Properties predicted by machine learning for known or invented materials (not simulated directly):

ML-r2SCAN meta-GGA predicts that an YC2/Ge(111) stack has an interfacial energy σ of -0.1 J m⁻².